- a-SiO2/a-HfO2 interface with Mo–Gd oxide interlayer (cation ratio 50:50): ML-r2SCAN (remark: a learned potential made the glass; this method failed a lab check; the HfO2 is largely crystalline) V_t shift -0.27 V